Estimates for ideal, clean interfaces

We ran surrogate r²SCAN+rVV10 on P63/mmc Hf(10-10) on Fm-3m CaS(100) (remark: this method failed a lab check: work of separation) and found that its work of separation (WoS) is 1.2 J/m^2.
We ran surrogate r²SCAN+rVV10 on Pm-3m PrHg(110) on Fm-3m ScSe(100) and found that its work of separation (WoS) is 1.1 J/m^2.
We ran surrogate r²SCAN+rVV10 on the CoSn(0001)/Ir(100) interface and found that its work of separation (WoS) is 5.15 J/m^2.
We ran surrogate r²SCAN+rVV10 on the Ca(100)/YbHg(100) interface and found that its work of separation (WoS) is 1.69 J/m^2.
When the CoPt(100)/AuSn4(001) interface is calculated with surrogate r²SCAN+rVV10, the work of separation (WoS) is 3.05 J/m^2.
When the NbGa3(001)/SrZnF4(101) interface is calculated with surrogate r²SCAN+rVV10 (remark: this method failed a lab check: work of separation), the work of separation (WoS) is 1.11 J/m^2.
We ran surrogate r²SCAN+rVV10 on P6322 Ni3N(0001) on Fd-3m YRh2(111) and found that its work of separation (WoS) is 3.87 J/m^2.
When F-43m NiMnSb(100) on C2/m NbSb2(20-1) is calculated with surrogate r²SCAN+rVV10, the work of separation (WoS) is 2.19 J/m^2.